Estimated by a model fitted to DFT

{"formula": "quartz (silicon dioxide)", "sg": "P3_221, #154", "case": "Re-on-Si substitution paired with a N interstitial defect", "xc": "ML-estimated HSE06", "remark": "shallow levels aren't counted", "donor level (+1/0) above E_v [eV]": 3.18}
{"formula": "m-hafnium dioxide", "case": "Li-on-Hf substitution paired with a N-on-O substitution", "xc": "estimated HSE06", "remark": "shallow levels aren't counted", "double acceptor level (−1/−2) above E_v [eV]": 2.78}